Rough figures, taken from calculations and perturbed at random

approximate HSE06 gives Y on Hf's site next to interstitial Cu in monoclinic HfO2 [P21/c] (remark: the host may rearrange around Y_Hf(+1)) a binding energy for Fermi level at the host's own trapped hole's level (positive if bound) of 0.31 eV.